Learned estimates of DFT results for real and hypothetical materials:

formula  symmetry  case  theory  remark  result
amorphous silicon yttrium aluminum oxide (Si0.53Y0.31Al0.16O1.765)  -  -  ML-r2SCAN meta-GGA  a learned potential made the glass  static dielectric constant 9
HoNiZn4  Cmcm  neutral Ni vacancy, Ni-rich  ML-r2SCAN meta-GGA  -  formation energy 1.1 eV
SrO  Fm-3m  (100) surface  ML-r2SCAN meta-GGA  -  adsorption energy of O by r2SCAN 2.6 eV
monoclinic Cs3Sr4Ca2Hf6F39  #15  -  ML-r2SCAN meta-GGA  -  static dielectric constant 8
AlSb(110)/TiNi2Ga interface  -  -  ML-r2SCAN meta-GGA  -  interface energy 0.7 J/m²
monoclinic Ti3V3O7  #9  -  ML-r2SCAN meta-GGA  -  shear modulus 84 GPa
monoclinic In2Sc3S6  #12  -  ML-r²SCAN+rVV10  -  estimated band gap 0.0 eV
Sr4BiSbN  Cmcm  -  ML-r2SCAN meta-GGA  -  phonon-limited resistivity at 300 K 86 μΩ cm
monoclinic Sr20Te3Se15S2  #12  -  ML-HSE06+D3  -  formation energy -2.3 eV per atom
Sr2Zn2O2SeS  P3m1  Li on Sr's site  ML-r²SCAN with HSE06 band edges  further charges may be stable  transition level above valence band (0/-1) 0.4 eV
amorphous Ge16Sb23Te20As41  -  -  ML-r2SCAN meta-GGA  a learned potential made the glass  static dielectric constant 28
rhombohedral Mn6Co7  #166  -  ML-r2SCAN meta-GGA  without LO-TO splitting  highest zone-center phonon 326 cm⁻¹
BaSO4(100) covered by Cd(0001)  -  -  ML-r²SCAN+rVV10 with HSE06 band edges  -  electron barrier 2.9 eV
NaGa3BiTe2S3  I41/amd  -  ML-r²SCANh  -  static dielectric constant 13
1L-MoS2 contacted by PtTe2  -  -  ML-r²SCAN+rVV10 with HSE06 band edges  this method failed a lab check  electron barrier 0.4 eV
CsBePO4  Pmmm  Cs vacancy  ML-r²SCAN with HSE06 band edges  further charges may be stable  transition level above valence band (0/-1) 1.6 eV